Machine-learning estimates, not calculations

formula	theory	remark	work of separation W_sep [J/m^2]
Fd-3m C(100) on Pm-3m K3AuO(110)	ML-r2SCAN+rVV10	-	1.06
pyrochlore La₂Sn₂O₇(100) on top of tetragonal WO₃(001)	ML-r2SCAN+rVV10	-	1.15
cubic ZrRu(111) on top of trigonal CaZn₂P₂(0001)	ML-r2SCAN+rVV10	this method failed a lab check: work of separation	2.97
hexagonal AuSn(10-10) on top of rock-salt LiF(100)	ML-r2SCAN+rVV10	this method failed a lab check: work of separation	0.25